{"formula": "interface of KTa0.5Nb0.5O3 with strontium hafnate, pseudomorphic on KNb0.5Sb0.5O3(001)", "xc": "an ML model of a dielectric-dependent hybrid + SOC", "remark": "this method failed a lab check", "valence-band edge of KTa0.5Nb0.5O3 above that of SrHfO3 [eV]": 0.30}
{"formula": "interface of Y0.5Bi0.5InO3 with silver tantalate, pseudomorphic on LaAlO3(001)", "xc": "an ML model of a dielectric-dependent hybrid + SOC", "remark": "this method failed a lab check", "valence-band edge of Y0.5Bi0.5InO3 above that of AgTaO3 [eV]": 0.33}
{"formula": "BiGaO3/PbTiO3 on NaTaO3(001)", "xc": "an ML model of a dielectric-dependent hybrid + SOC", "remark": "this method failed a lab check", "valence-band edge of BiGaO3 above that of PbTiO3 [eV]": -0.28}
{"formula": "interface of lead zirconate with Sr0.5Pb0.5SnO3, pseudomorphic on LaInO3(001)", "xc": "an ML model of a dielectric-dependent hybrid + SOC", "remark": "this method failed a lab check", "valence-band edge of PbZrO3 above that of Sr0.5Pb0.5SnO3 [eV]": 0.43}